Estimated by a model fitted to DFT

Compound	Functional	Remark	Result
Fm-3m ThP(100) on P63/mmc Ru(10-10)	estimated r2SCAN+rVV10	-	work per unit area to separate the interface into two free surfaces 3.97 J m⁻²
Fm-3m ErAs(100) on Pca21 ZrO2(100)	estimated r2SCAN+rVV10	this method failed a lab check: work of separation	work per unit area to separate the interface into two free surfaces 1.09 J m⁻²
I4/m Ti₅Se₄(100) on P2₁3 RuSi(110)	estimated r2SCAN+rVV10	this method failed a lab check: work of separation	work per unit area to separate the interface into two free surfaces 1.53 J m⁻²
P6/mmm LaCu₂(0001) on P6/mmm SrPd₅(10-10)	estimated r2SCAN+rVV10	-	work per unit area to separate the interface into two free surfaces 3.74 J m⁻²
I4/mmm HfH₂(112) on R-3c Fe₂O₃(10-11)	estimated r2SCAN+rVV10	this method failed a lab check: work of separation	work per unit area to separate the interface into two free surfaces 2.76 J m⁻²
I41/amd Sn(100) on Im-3m K(111)	estimated r2SCAN+rVV10	-	work per unit area to separate the interface into two free surfaces 0.74 J m⁻²
Fm-3m Pd(100) on I4/mmm Bi₂O₂Te(112)	estimated r2SCAN+rVV10	this method failed a lab check: work of separation	work per unit area to separate the interface into two free surfaces 2.03 J m⁻²
Fm-3m SnF₃(100) on P3₁21 Te(10-10)	estimated r2SCAN+rVV10	-	work per unit area to separate the interface into two free surfaces 0.21 J m⁻²
P6₃/m Ti₃Se₄(10-10) on Fm-3m Li₂S(110)	estimated r2SCAN+rVV10	this method failed a lab check: work of separation	work per unit area to separate the interface into two free surfaces 0.72 J m⁻²
Cmcm CrB(021) on P-3m1 Ba₅Ta₄O₁₅(0001)	estimated r2SCAN+rVV10	this method failed a lab check: work of separation	work per unit area to separate the interface into two free surfaces 0.59 J m⁻²
MoSi₂(101)–Ca(001) interface	estimated r2SCAN+rVV10	this method has passed no lab check, and failed one on pairs that react	reversible work per unit area to separate the interface into two free surfaces 2.23 J m⁻²
Fm-3m Co₂FeAl(111) on Fm-3m RbBr(100)	estimated r2SCAN+rVV10	this method failed a lab check: work of separation	work per unit area to separate the interface into two free surfaces 0.36 J m⁻²
P4₂/mnm SnO₂(100) on Fm-3m SrPo(100)	estimated r2SCAN+rVV10	-	work per unit area to separate the interface into two free surfaces 1.09 J m⁻²
P-31m InSiTe₃(0001) on P-3m1 Hf₂N₂S(0001)	estimated r2SCAN+rVV10	-	work per unit area to separate the interface into two free surfaces 0.36 J m⁻²
Ag(001) on YF3(001) (β-YF3 structure)	estimated r2SCAN+rVV10	this method failed a lab check: a work of adhesion's change between two substrates	reversible work per unit area to separate the interface into two free surfaces 0.55 J m⁻²
P6₃/mcm Hf₅Si₃(10-10) on P6₃/mmc Nd(0001)	estimated r2SCAN+rVV10	-	work per unit area to separate the interface into two free surfaces 2.8 J m⁻²